Calculated results with some random noise added

* monoclinic HfO2 (space group P21/c), La on Hf's site next to Mg on Hf's site: approximate HSE (remark: the host may rearrange around La_Hf–Mg_Hf(0); the host may rearrange around La_Hf–Mg_Hf(-1)) (0/1-) level relative to the valence band maximum 0.83 eV
* 4H-silicon carbide (space group P63mc), aluminum–aluminum complex (Al_{Si}–Al_{Si}): approximate HSE Eb (> 0 is attractive) for p-type limit, EF = Ev 0.4 eV
* wurtzite GaN (space group P63mc), B on Ga's site next to Si on Ga's site: approximate HSE Eb (> 0 is attractive) for p-type limit, EF = Ev -0.33 eV
* baddeleyite (zirconia), aluminum–fluorine complex (Al_{Zr}–F_{O}): approximate HSE Eb (> 0 is attractive) for (Al_{Zr}-F_{O})^{•} from Al_{Zr}^{×} + F_{O}^{•} 0.14 eV